# Learned estimates of DFT results for known or invented materials (not simulated directly)

When PdHfTi2S6 (space group P312, #149) is calculated with ML-r2SCAN, the phonon-limited resistivity at 300 K is 115 μΩ cm.
We ran ML-PBEsol + SOC on PtIn2 (space group Fm-3m) and found that its phonon-limited resistivity at 300 K is 6.6 μΩ cm.
When YMgNi (space group Cmcm, #63) is calculated with ML-r2SCAN, the phonon-limited resistivity at 300 K is 20.5 μΩ cm.
When La3GaN (space group Pm-3m) is calculated with ML-r2SCAN, the phonon-limited resistivity at 300 K is 48 μΩ cm.
When BiMg2Pt (space group Cmcm, #63) is calculated with ML-r2SCAN, the phonon-limited resistivity at 300 K is 29.8 μΩ cm.
We ran ML-r2SCAN on Y2Bi2Ir2Rh (space group Pmm2) and found that its phonon-limited resistivity at 300 K is 54 μΩ cm.
When La2Rh2Au3 (space group C2/m, #12) is calculated with ML-r2SCAN, the phonon-limited resistivity at 300 K is 42.7 μΩ cm.
When Ca5LaGa18RhAu3 (space group P4/mmm, #123) is calculated with ML-r2SCAN, the phonon-limited resistivity at 300 K is 30.8 μΩ cm.